* KBaPdTaO6 [P6_3mc, no. 186]: ML-r²SCAN+rVV10 E(VB) − E(VB−1) 0.000 eV
* Sc3RhGa7 [Cmcm, no. 63]: ML-DFT-r2SCAN rms Fermi velocity ⟨v_F²⟩^(1/2) 4.27 ×10⁵ m/s
* Ni2SnAs [Pbcm, no. 57]: ML-r²SCAN+rVV10 magnetic moment 0.000 μB per atom
* La2YFe2B4Mo [Immm, no. 71]: ML-DFT-r2SCAN v_l 5.13 km/s
* BaRh2Ge2 [C2/m, no. 12]: ML-DFT-r2SCAN interband contribution to ε_2 at 3 eV 10.1
* Ca3La4Ag [P4/mmm]: ML-DFT-r2SCAN rms Fermi velocity ⟨v_F²⟩^(1/2) 2.70 ×10⁵ m/s
* GaCo2Pd [P4/mmm, no. 123]: ML-DFT-r2SCAN interband contribution to ε_2 at 1 eV 36.4
* Sn3Y3Si4 [Amm2]: ML-DFT-r2SCAN crystallographic density D_x 5.40 g/cm³